{"compound": "GaZn7", "space_group": "#225", "method": "ML-r2SCAN", "formation energy [eV per atom]": 0.07}
{"compound": "TiO2(112) [I4_1/amd]/monoclinic AlGa3N4(010) [wurtzite (11-20)] heterostructure", "method": "ML-r2SCAN+rVV10 with HSE06 band edges", "valence band lineup (TiO2 measured from AlGa3N4) [eV]": -1.21}